In place of calculations or measurements, all entries below give a machine-learned model's estimate of what the named method would yield. Some random noise has been added.

Based on ML-DFT-r2SCAN, the interfacial dopant segregation energy for one boron atom in an interstitial position at the SiGe(110) face beneath a layer of Tm (hcp) (remark: an idealized interface) is estimated at -2.37 eV.
The short answer is that the ML-DFT-r2SCAN interface segregation energy (lowest-energy interface site minus semiconductor bulk site) for a single carbon interstitial at the WB2/Si(111) interface (remark: an idealized interface) is -2.7 eV.
The entry for interstitial boron at the interface between a-TaYO4 and Si(001) (remark: an idealized interface; a learned potential made the glass) records the ML-DFT-r2SCAN interfacial segregation energy (energy at the preferred interface site, taking the semiconductor interior as zero) as -2.5 eV.
If ML-DFT-r2SCAN is used for the RhGa (relaxed from COD 1540930)/SiGe(110) interface with selenium on the Si sublattice (remark: an idealized interface), the resulting interface segregation energy (lowest-energy interface site minus semiconductor bulk site) is -1.7 eV.
Here the E_b (> 0 is attractive) for neutral pair from neutral constituents for the F–S complex (F(i)–S(Si)) in zinc blende Si0.5Ge0.5 (alloy in an ordered configuration) is given by ML-DFT-HSE06 as about 1.64 eV.
The short answer is that the ML-DFT-r2SCAN relaxed work of separation (cost per unit area of detaching the film, with the impurity on the more favourable face) for Ta(110) on tetragonal zirconia-structured HfO2(001) with 2/3 ML of carbon where the two meet (remark: not checked against measurements) is 1.0 J/m2.
With exchange and correlation described by ML-DFT-r2SCAN, the relaxed work of separation (impurity left on the energetically preferred surface) for Si2N2O(110) covered first with 2.0e14 atoms/cm² of fluorine and then with Tl(0001) (remark: not checked against measurements) is 0.9 J/m2.
Going by ML-DFT-r2SCAN, the relaxed work of adhesion for an overlayer of Au(001) on baddeleyite-structured HfO2(-111) with carbon at an areal density of 6.9 nm^-2 at the buried interface (remark: not checked against measurements) should be 0.3 J/m2.
For WO3(-101) covered first with sulfur at an areal density of 9.7 nm^-2 and then with Bi(0001) (remark: not checked against measurements), we find the ML-DFT-r2SCAN work of separation (relaxed separated slabs minus the joined interface, per unit area, with the impurity on its preferred side) to be 0.3 J/m2.
The ML-DFT-HSE06 pair binding strength (energy by which the neutral pair lies below its separate neutral constituents) for the tellurium-on-S substitution as a nearest neighbour of the Cd_W substitutional defect in single-layer WS2 is 0.5 eV.
Our ML-DFT-r2SCAN estimate of the work of adhesion (energy per area to part the interface into relaxed surfaces, leaving the impurity where the energy is lower) for the Ag(111)/C49-structured TiSi2(001) interface after the addition of 1/4 ML of fluorine (remark: not checked against measurements) is about 1.02 J/m2.
The ML-DFT-HSE06 data give the binding energy (positive if they attract) (between neutral defects) for B_Si-Au_i in zinc-blende Si0.5Ge0.5 (F-43m, chemically ordered alloy) as about 0.9 eV.
The ML-DFT-r2SCAN functional places the work of separation after relaxation for B-terminated Mo2B(001) covered first with 6.5 atoms of nitrogen per square nanometre and then with W(110) (remark: not checked against measurements) at 3.0 J/m2.
Our ML-DFT-HSE06 estimate of the binding energy (cost of moving the two defects far apart, all species neutral) for substitutional sodium on the W site immediately neighbouring substitutional phosphorus on the W site in single-layer WSe2 is 1.0 eV.
The value we adopt for the ML-DFT-r2SCAN interfacial work of separation (both surfaces relaxed, impurity retained by the one that binds it more strongly) of Pd(111) on SrSnO3(001) with carbon at 0.93 monolayer coverage between them (remark: not checked against measurements) is about 1.4 J/m2.
